Formula; Symmetry; System; Method; Remark; Result
GeO2-TiO2-BaO glass (molar ratio 65:29:6); -; -; ML-r2SCAN+rVV10; a learned potential made the glass; material density 4.0 g cm⁻³
monolayer WS2 on PtTe2; -; -; ML-r2SCAN+rVV10; -; unrelaxed interfacial cleavage energy 0.3 J m⁻²
ZrAs on ZnSe (001); -; -; ML-r2SCAN; -; areal energy density of the interface 0.1 J m⁻²
Ru2(PO4)Cl; P-1; -; ML-r2SCAN+rVV10; -; compression modulus 71 GPa
Na2MgGeTe4; I-4; -; ML-r2SCAN+rVV10; -; conduction-band effective mass 0.7 m_e
YCrN3; P2_1/m, no. 11; Y_i defect; ML-HSE06; further charges may be stable; (0/+) level relative to the valence band maximum 1.6 eV
FrZnCrF6; Imm2; (010) surface; ML-r2SCAN+U+rVV10; -; surface energy per unit area 0.6 J m⁻²
NaAgAl2Te4; I-4, no. 82; -; ML-HSE06; -; estimated band-gap energy 2.6 eV
La2Al2Au; Pmm2; -; ML-r2SCAN; without LO-TO splitting; ω_max(Γ) 276 cm^-1
RhTaSi2O8; I-4m2, no. 119; temp. 300 K; ML-r2SCAN; -; isotopically pure lattice thermal conductivity 24 W m-1 K-1
AgCdInSe3; C222_1, no. 20; temperature: 300; ML-r2SCAN+rVV10; -; mean κ_lat at 300 K with no phonon–isotope scattering (r2SCAN phonon BTE) 0.8 W m-1 K-1
Cu2Ga2TeS3; C2, no. 5; Cr_Cu defect; ML-r2SCAN with HSE06 band edges; further charges may be stable; (0/+) level relative to the valence band maximum 0.8 eV
Hf0.75Lu0.25O0.75N0.75 glass; -; -; ML-r2SCAN with HSE06's shift; "a learned potential made the glass; this method failed a lab check"; estimated Eg (Tauc) 3.2 eV
Zn2Si2PN3; P1, no. 1; temp. 300 K; ML-r2SCAN; -; isotopically pure lattice thermal conductivity 39 W m-1 K-1
Ba2NiSc10Sn2O22; P-3m1, no. 164; -; ML-r2SCAN+U; -; hole eff. mass 7 m_e
NaTaO3/Ca0.5Pb0.5TiO3 heterojunction on a (001) LaScO3 substrate; -; -; an ML model of a dielectric-dependent hybrid with spin–orbit coupling; this method failed a lab check; hole barrier from the first layer into the second layer -1.1 eV